These calculated values have been blurred a little, so none is exact

At the approximate hybrid DFT (HSE06) level, a Mo-on-W substitution adjacent to a vacancy on the Se sublattice (Mo(W)–V(Se)) in 2H-WSe2 shows a transition level above valence band (0/-1) of 1.37 eV. At the approximate hybrid DFT (HSE06) level, a vacancy on the Al sublattice (V(Al)) in AlAs (remark: v_Al(+1) can rearrange into a lower defect; v_Al can rearrange into a lower defect) shows a transition level above valence band (+1/0) of -0.07 eV. According to approximate hybrid DFT (HSE06), S on Si's site next to Sn on Si's site in diamond cubic Si in Fd-3m has a transition level above valence band (+1/0) of 0.92 eV. According to approximate hybrid DFT (HSE06), a La-on-Al substitution adjacent to a vacancy on the O sublattice (La(Al)–V(O)) in α-Al2O3 in R-3c, rhombohedral has a transition level above valence band (-1/-2) of 7.55 eV. According to approximate hybrid DFT (HSE06), a P-on-Si substitution adjacent to a Ti-on-Si substitution (P(Si)–Ti(Si)) in 4H-SiC has a transition level above valence band (+1/0) of 2.4 eV. According to approximate hybrid DFT (HSE06), an O-on-As substitution adjacent to an O-on-As substitution (O(As)–O(As)) in GaAs (remark: the host may rearrange around O_As–O_As(0)) has a transition level above valence band (+2/0) of -0.24 eV. According to approximate hybrid DFT (HSE06), a Re-on-Mo substitution adjacent to a vacancy on the S sublattice (Re(Mo)–V(S)) in molybdenite (MoS2) in P6_3/mmc, hexagonal has a transition level above valence band (0/-1) of 0.68 eV. At the approximate hybrid DFT (HSE06) level, a Ca-on-Ga substitution adjacent to a Ti-on-Ga substitution (Ca(Ga)–Ti(Ga)) in beta-Ga2O3 (remark: at or just beyond a band edge in HSE06) shows a transition level above valence band (0/-1) of 4.54 eV. At the approximate hybrid DFT (HSE06) level, a Ba-on-Hf substitution adjacent to a Sn-on-Hf substitution (Ba(Hf)–Sn(Hf)) in monoclinic HfO2 in P2_1/c, monoclinic (remark: the host may rearrange around Ba_Hf–Sn_Hf(0)) shows a transition level above valence band (0/-1) of 1.24 eV. According to approximate hybrid DFT (HSE06), a Hf-on-Y substitution adjacent to a Hf-on-Y substitution (Hf(Y)–Hf(Y)) in cubic Y2O3 in Ia-3, cubic has a transition level above valence band (0/-1) of 5.53 eV. At the approximate hybrid DFT (HSE06) level, a Ca-on-Al substitution adjacent to a Hf-on-Al substitution (Ca(Al)–Hf(Al)) in AlN (remark: at or just beyond a band edge in HSE06) shows a transition level above valence band (-1/-2) of 5.99 eV. According to approximate hybrid DFT (HSE06), a calcium–fluorine divacancy (V(Ca)–V(F)) in α-CaF2 has a transition level above valence band (0/-1) of 1.1 eV. According to approximate hybrid DFT (HSE06), an aluminum–oxygen divacancy (V(Al)–V(O)) in rhombohedral LaAlO3 has a transition level above valence band (-1/-2) of 4.02 eV. According to approximate hybrid DFT (HSE06), a Mg-on-Hf substitution adjacent to an Y-on-Hf substitution (Mg(Hf)–Y(Hf)) in monoclinic ordered Hf0.5Zr0.5O2 in Pc, monoclinic (atomically ordered alloy) (remark: Mg_Hf–Y_Hf can rearrange into a lower defect) has a transition level above valence band (0/-1) of 0.84 eV. According to approximate hybrid DFT (HSE06), a N-on-O substitution adjacent to the H interstitial (N(O)–H(i)) in m-ZrO2 has a transition level above valence band (+2/0) of 1.66 eV. At the approximate hybrid DFT (HSE06) level, Si on Ga's site next to interstitial N in wurtzite GaN in P63mc shows a transition level above valence band (+1/0) of 2.33 eV.